formula & space group & system & theory & remark & result \\
\hline
NbIr(110) [P4/mmm] on a Na$_{3}$Sb(10$\bar{1}$0) [P6$_{3}$/mmc] substrate & - & - & ML-r2SCAN+rVV10 & this method failed a lab check & separation work 1.3 J/m^2 \\
SrRaMgSbP & #36 & (100) surface plane, from the bulk band edges & ML-HSE06 & - & ionization potential 3.7 eV \\
Zn(0001) on MgTiO3(10−14) (ilmenite structure) & - & - & ML-r2SCAN+rVV10 with HSE06 band edges & - & Schottky barrier height for electrons 0.9 eV \\
Na$_{2}$SeO$_{4}$ & #8 & 300 K & ML-r2SCAN & - & κ$_{lat}$ without phonon-isotope scattering 1.3 W/m-K \\
NbSn$_{2}$ in contact with Ge(111) & - & - & ML-r2SCAN with HSE06 band edges & this method failed a lab check & Schottky barrier height for electrons 0.6 eV \\
Mg$_{2}$PdAuP$_{2}$ & #187 & - & ML-r2SCAN & - & shear modulus μ 31 GPa \\
InSbTe glass (atomic ratio In:Sb:Te = 9:24:67) & - & - & ML-r2SCAN+rVV10 & a learned potential made the glass & Young modulus 21 GPa \\
crystalline IrNi/amorphous HfO$_{2}$ interface & - & - & ML-r2SCAN & a learned potential made the glass; this method failed a lab check & EWF 4.9 eV \\
InGa$_{3}$P$_{4}$ & #215 & - & ML-HSEsol & - & estimated energy gap 2.1 eV \\
ZrSc$_{2}$Se$_{3}$S$_{2}$ & #115 & - & ML-HSE06, on the structure from r2SCAN+D4 & - & ion-clamped dielectric constant from the HSE06 hybrid functional 8 \\
Zr$_{3}$InN & #221 & - & ML-r2SCAN & - & estimated energy gap 0.0 eV \\
Au(111) [Fm$\bar{3}$m] on a MgGeP$_{2}$(001) [I$\bar{4}$2d] substrate & - & - & ML-r2SCAN+rVV10 & this method failed a lab check & separation work 1.8 J/m^2 \\